Estimated by a model fitted to DFT

ML-predicted r2SCAN gives mobile interstitial I carrying total charge +1 in anatase TiO2 an activation energy for migration of 1.1 eV.

estimated HSE06 gives substitutional C on the O site paired with one Ta atom in place of a host Zn atom at nearest-neighbour distance in wurtzite ZnO in P63mc a E_B (neutral) of 2.27 eV.

ML-predicted HSE06 predicts that Sr on Zn's site next to Zr on In's site in InGaZnO4 in P2/m (an ordered alloy) has a binding energy of the +1 complex of 0.12 eV.

surrogate HSE06 predicts that Ba on Si's site next to Ge on Si's site in beta-Si3N4 in P63/m has a pair binding energy (Ba_Si(+2) + Ge_Si(0) → Ba_Si–Ge_Si(+2)) of 0.21 eV.

estimated HSE06 gives a vacancy of As next to interstitial Na in zinc-blende AlAs in F-43m a neutral binding energy of 1.87 eV.

estimated HSE06 predicts that Br in place of one O atom paired with a Zn_Ga substitution in monoclinic Ga2O3 (remark: shallow levels aren't counted) has a thermodynamic charge transition level (+2/+1) from the valence band of 0.43 eV.

ML-estimated HSE06 gives a complex of C at a Zr site and a Ga atom occupying a Zr site in monoclinic ZrO2 (remark: shallow levels aren't counted) a -1/-3 level relative to the VBM of 4.34 eV.

ML-predicted HSE06 gives In on Hf's site next to Mn on Hf's site in HfO2 in Pca21 a binding energy for all-neutral constituents of 0.88 eV.

ML-HSE06 gives the Br_O-O_Al complex in α-Al2O3 (remark: shallow levels aren't counted) a transition level above valence band (+3/+2) of 0.59 eV.

surrogate HSE06 gives one Sn atom in place of a host Si atom and Mg substituting for Si on neighbouring sites in diamond cubic Si in Fd-3m a fixed-charge binding energy for Mg_Si(+1) + Sn_Si(0) → Mg_Si–Sn_Si(+1) of 0.6 eV.

ML-HSE06 gives As on Sr's site next to Ta on Ti's site in antiferrodistortive SrTiO3 (remark: shallow levels aren't counted) a E(+4/+2) − E_VBM of 1.39 eV.

ML-HSE06 predicts that C on Al's site next to interstitial Fe in wurtzite AlN (remark: shallow levels aren't counted) has a +3/+2 charge-state transition energy above the VBM of 1.15 eV.